Neural-network predictions for possibly hypothetical materials (not simulated directly)

Calculations on orthorhombic Cd3TeSe2 (space group Imm2) with ML-r2SCAN meta-GGA yield a ΔEf of -0.68 eV/atom. With ML-r2SCAN meta-GGA, we obtain for a neutral bismuth monovacancy (V_Bi) in tetragonal Zr4MnBi2 (space group I4/mcm) (Bi-rich) a ΔEf of 3.31 eV. Calculations on a selenium-for-antimony substitution (Se_Sb) in cubic YNiSb (space group F-43m) (in the growth that favours it most) with ML-r²SCAN with HSE06 band edges (remark: further charges may be stable) yield a formation energy ΔEf with the Fermi level at the center of the bandgap of 1.25 eV. With ML-r²SCAN+U, we obtain for the monoclinic YCoB2O6 (1 0 0) surface (space group P21/c) a surface energy σ of 1.24 J/m². Calculations on P-3m1 CaMg2As2(0001) on Fm-3m Cu(111) with ML-r²SCAN+rVV10 (remark: this method failed a lab check) yield a work of interfacial separation of 1.59 J/m². With ML-RPBE, we obtain for the (310) surface of C16H10I2O2 (space group C2/c) a ΔE_N (RPBE) of 1.80 eV. With ML-r²SCAN+rVV10, we obtain for amorphous Sb28Ge12Se47Te13 (remark: a learned potential made the glass) a ΔEf of -0.14 eV/atom. Calculations on the In0.5625Al0.4375P/In0.0625Al0.3125Ga0.625P heterojunction, (001) orientation, at the in-plane lattice constant of InP with ML-HSE06 with spin–orbit coupling (remark: this method failed a lab check) yield an Ec(second layer) - Ec(first layer) of -0.26 eV. Calculations on the Ta (110)/RuO2 (100) interface with ML-r²SCAN+rVV10 (remark: this method failed a lab check) yield a work of separation (WoS) of 5.53 J/m². Calculations on the (10-11) surface of Bi2ZnCoO6 (space group R3) with ML-r²SCAN+U+rVV10 yield a surface energy σ of 0.99 J/m². Calculations on a film of BaHI (001) on Li2CeP2 (0001) with ML-r²SCAN+rVV10 with HSE06 band edges yield an Ev(film) - Ev(substrate) of -1.77 eV. Calculations on a dilute Ga solute in Rh with ML-r2SCAN meta-GGA yield a heat of solution with respect to the pure elemental solute of -1.23 eV.